Neural-network predictions for known or invented materials (not calculations):

* HfKRbO3 in C2/c, No. 15: ML-r2SCAN shear modulus 24.4 GPa